Rough figures, taken from calculations and perturbed at random.

If approximate r2SCAN+rVV10 with HSE06 band edges is used for RbSmO2(0001) [R-3m] covered by MoP(0001) [P-6m2] (remark: this method failed a lab check: a barrier's change between two metals on one substrate; 4f levels left out), the resulting n-SBH is 4.31 eV.
Method: approximate HSE06 hybrid DFT; property: binding energy for neutral pair from neutral constituents (> 0 is attractive); structure: N on O's site next to W on In's site in InGaZnO4 (P2/m, an ordered alloy); value: about 2.27 eV.
[approximate r2SCAN meta-GGA] The ε(2+/+) − Ev for an Ag–Si defect pair (AgZn–SiZn) in wurtzite ZnO (P6_3mc, #186) is 0.05 eV.
As for the La2SiO5(100) [P2_1/c]/La3TaO7(110) [Cmcm] heterojunction, the VBO (La2SiO5 − La3TaO7) with approximate r2SCAN+rVV10 with HSE06 band edges comes out at -0.31 eV.
Question: For Ar_i diffusion in GeO2 (P4_2/mnm, #136, rutile, neutral charge state), what is the upper limit on E_mig for 3D diffusion in approximate r2SCAN meta-GGA? Answer: 1.6 eV.
In approximate r2SCAN (VASP, relaxed), the impurity segregation energy from the bulk associated with P for Ge in plane 4 (site 3, with 1 Ge and 3 Si as neighbours) at a contact of amorphous Ti0.50(Si,Ge)0.50 on Si0.5Ge0.5, sample 6 is about -0.59 eV.
The approximate HSE06 hybrid DFT ε(2−/3−) − Ev for a Ti–Y defect pair (TiHf–YHf) in ordered Hf0.5Zr0.5O2 (Pc, #7, alloy with ordered site occupancy) is about 4.95 eV.
Here the ΔE relative to the closest pair (lowest found, q = -2, d = 4.18 Å) for a N–Y defect pair (NO–YHf) in ferroelectric orthorhombic HfO2 is given by approximate r2SCAN meta-GGA as -0.2 eV.
Here the metastable ε(3+/2+) − Ev for Al on Hf's site next to N on O's site in HfO2 (Pca21) is given by approximate PBE0 as about 2.10 eV.
[approximate r2SCAN+rVV10 with HSE06 band edges] The CBO (Ca2SiO4 − Bi2SiO5) for Pnma Ca2SiO4(010) on Cmc21 Bi2SiO5(100) is 2.00 eV.
With the approximate HSE06 hybrid DFT functional, the metastable Ec − ε(+/0) for Ga on Sn's site next to N on O's site in rutile SnO2 (P42/mnm) works out to 0.51 eV.
For Rh2Sn in contact with N-terminated diamond(100) (remark: this method failed its lab check), the approximate r2SCAN with HSE06 band edges n-SBH is about 3.39 eV.
With exchange and correlation described by approximate r2SCAN+rVV10 with HSE06 band edges, the VBO (HfS2 − Mo0.5W0.5S2) for a bilayer with Mo0.5W0.5S2 on top of HfS2 (remark: this method failed a lab check: barrier for holes) is -0.6 eV.
